# Neural-network predictions for known or invented materials (not first-principles results)

InBP₂ (I4̄2d, #122), V_B, defect formation energy minimized over growth conditions by ML-r²SCAN with HSE06 band edges (remark: further charges may be stable) → defect formation energy at the valence band maximum (q = +2) 1.64 eV